Rough figures, taken from calculations and perturbed at random

Mg on B's site in BN (space group F-43m) was studied in approximate HSE06, where its (0/+1) donor level above the valence band equals 0.53 eV.
Within approximate HSE06, a Nb-on-Zr substitution paired with a Ga-on-Zr substitution in monoclinic ZrO$_{2}$ (space group No. 14) is found to have a (−1/0) acceptor level below the conduction band of 1.04 eV.
Within approximate r2SCAN, Li$_{\mathrm{i}}$ diffusion in La$_{2}$O$_{3}$ (space group No. 164) (hexagonal, q = +1) (remark: The lowest form's or the saddle's largest moves, in the smaller cell and then in HSE06, add up to over 0.8 Å, so HSE06's value is less sure) is found to have an energy barrier for migration within the (0 0 1) plane of 0.84 eV.
Within approximate r2SCAN, diffusion of the S$_{\mathrm{N}}$-V$_{\mathrm{N}}$ complex in ZrN (space group No. 225) (rock-salt) is found to have a migration barrier in all three dimensions of 3.71 eV.
Ga$_{\mathrm{i}}$ diffusion in ZnSe (space group No. 216) (zinc-blende, q = +3) was studied in approximate r2SCAN, where its migration barrier in all three dimensions equals 1.95 eV.
Within approximate r2SCAN, interstitial vanadium diffusion in HfSiO$_{4}$ (space group No. 141) (zircon-type, q = +2, unpaired electrons: 3) is found to have a migration energy along [0 0 1] of 1.41 eV.
An In monovacancy paired with a Zn-on-Ga substitution in CuAu-I ordered In$_{0.5}$Ga$_{0.5}$As (space group No. 115) (compositionally ordered alloy) was studied in approximate HSE06 (remark: Zn_Ga–v_In(0) can rearrange into a lower defect; the host may rearrange around Zn_Ga–v_In(0); v_In can rearrange into a lower defect), where its pair binding energy (energy released on pairing) for n-type limit, E$_{F}$ = E$_{c}$ equals -0.41 eV.
A C-on-N substitution paired with a B-on-Ga substitution in wurtzite GaN was studied in approximate HSE06 (remark: B_Ga–C_N(+4) has rearranged away from the named sites; B_Ga–C_N(+3) has rearranged away from the named sites), where its (+3/+4) transition level above the valence band equals -0.52 eV.